# Machine-learning estimates for materials that may not exist (not simulated directly)

formula  method  remark  unrelaxed work of separation [J/m²]
SiO2–Ta3Sb interface  ML-DFT-r2SCAN  a learned potential made the glass  0.45
ZrO2–crystalline La interface  ML-DFT-r2SCAN  a learned potential made the glass  4.03